{"formula": "Sr2TmMoO6", "sg": "P21/c, No. 14", "xc": "ML-r²SCAN+U", "energy of the next same-spin conduction band above the lowest conduction band [eV]": 0.02}